Surrogate-model predictions for known or invented materials (not first-principles results)

Formula & Space group & Case & Method & Result \\
\hline
barium peroxide & P-3m1, trigonal & (0001) surface & ML-RPBE & RPBE ΔE_ads(*H) -0.10 eV \\
Sr3Te2O7 & P2/c & (100) surface & ML-RPBE & RPBE ΔE_ads(*H) 0.68 eV \\
Ti7NbO8 & Fm-3m, cubic & (111) surface & ML-RPBE & RPBE-calculated adsorption energy E_ads for OH -1.91 eV \\
Y3MgIn2 & P4/mmm & (001) surface & an ML model of the study of adsorption in HSE06 (starting from r2SCAN's structures) & adsorption energy E_ads of COOH calculated with the HSE06 hybrid functional -2.83 eV \\
Li4PdAg & Cmcm & (021) surface & ML-RPBE & RPBE ΔE_ads(*H) -0.31 eV \\
MnAl2Ge3 & Cmmm, orthorhombic & (001) surface & an ML model of the study of adsorption in HSE06+D4 (starting from r2SCAN's structures) & ΔE_ads(CO) at the HSE06-D4 level -1.04 eV \\
Y6AlGaPb6S8 & Amm2, orthorhombic & (100) surface & ML-RPBE & RPBE ΔE_ads(*N) 0.32 eV \\
Sr4Sc3In3Ag4Sn4 & Fmmm, orthorhombic & (100) surface & an ML model of the study of adsorption in HSE06+D4 (starting from r2SCAN's structures) & fluorine adsorption energy E_ads at the HSE06-D4 level -2.80 eV \\
Li16O7 & Fm-3m, cubic & (331) surface & an ML model of the study of adsorption in HSE06+D4 (starting from r2SCAN's structures) & ΔE_ads(CO) at the HSE06-D4 level -1.18 eV \\
Zr3SiC & Cmcm & (011) surface & an ML model of the study of adsorption in HSE06 (starting from r2SCAN+rVV10's structures) & adsorption energy E_ads of CO calculated with the HSE06 hybrid functional -2.97 eV \\
NpPt3B & P4mm, tetragonal & (100) surface & ML-RPBE & RPBE ΔE_ads(*S) -1.78 eV \\
Zr3TiC4 & Pm-3m, cubic & (100) surface & an ML model of the study of adsorption in HSE06+D4 (starting from r2SCAN's structures) & hydrogen adsorption energy E_ads at the HSE06-D4 level -0.88 eV \\
Ti5B6 & Cmmm, orthorhombic & (010) surface & ML-r²SCAN & ΔE_O* (r2SCAN) -3.00 eV \\
ZrSi15C16 & P3m1, trigonal & (01-12) surface & ML-RPBE & RPBE ΔE_ads(*H) -0.93 eV \\
HfTaC2 & P4/mmm, tetragonal & (001) surface & ML-RPBE & RPBE-calculated adsorption energy E_ads for OH -0.59 eV \\
Rb3TlS8 & P4/mmm, tetragonal & (111) surface & ML-BEEF-vdW, on RPBE's structures & ΔE_ads of H* (DFT, BEEF-vdW) 0.40 eV \\
Al2GeTe & I-42d, tetragonal & (110) surface & an ML model of the study of adsorption in HSE06+D4 (starting from r2SCAN's structures) & hydrogen adsorption energy E_ads at the HSE06-D4 level -0.08 eV \\
Ba3MgRu2O9 & P63/mmc, hexagonal & (11-22) surface & an ML model of the study of adsorption in HSE06 (starting from r2SCAN's structures) & adsorption energy E_ads of NH3 calculated with the HSE06 hybrid functional -1.10 eV \\
Li4MgZr15N20 & P4/m, tetragonal & (211) surface & ML-RPBE & RPBE-calculated adsorption energy E_ads for NH 0.13 eV \\
Sn3ZnN & Pm-3m, cubic & (100) surface & ML-RPBE & RPBE ΔE_ads(*O) 0.35 eV \\
SrGeP & P63/mmc, hexagonal & (10-12) surface & ML-r²SCAN & ΔE_N* (r2SCAN) 0.14 eV \\
La5CoAu2 & Pbam, orthorhombic & (100) surface & ML-RPBE & RPBE ΔE_ads(*O) -2.97 eV \\
Y4ZrRh5 & I4/m, tetragonal & (001) surface & ML-RPBE & RPBE ΔE_ads(*N) -0.81 eV \\
Mg2Zn3Ge & Fd-3m, cubic & (100) surface & ML-RPBE & RPBE ΔE_ads(*O) -0.85 eV \\
Ir2Pt & P63/mmc, hexagonal & (0001) surface & ML-RPBE & RPBE-calculated adsorption energy E_ads for CO -1.50 eV \\
SiRu3Al2 & P6/mmm, hexagonal & (11-21) surface & an ML model of the study of adsorption in HSE06 (starting from r2SCAN's structures) & Ead of H using HSE06 -0.78 eV \\
Y2Ru2In & Immm, orthorhombic & (010) surface & an ML model of the study of adsorption in HSE06 (starting from r2SCAN's structures) & Ead of O using HSE06 -1.79 eV \\
LaCo2As2 & I4/mmm & (100) surface & ML-RPBE & RPBE ΔE_ads(*N) 0.15 eV \\
Ba3O2Te & Cmcm, orthorhombic & (010) surface & ML-RPBE & RPBE-calculated adsorption energy E_ads for OH 0.65 eV \\
Ba2Li2NiO2Se2 & I4/mmm, tetragonal & (105) surface & an ML model of the study of adsorption in HSE06 (starting from r2SCAN's structures) & adsorption energy E_ads of CO calculated with the HSE06 hybrid functional -0.96 eV \\
Co3W & Fm-3m & (110) surface & ML-RPBE & RPBE ΔE_ads(*C) 1.24 eV \\
Mg4Sb2O9 & Pbam, orthorhombic & (001) surface & an ML model of the study of adsorption in HSE06 (starting from r2SCAN's structures) & adsorption energy E_ads of OH calculated with the HSE06 hybrid functional 1.56 eV \\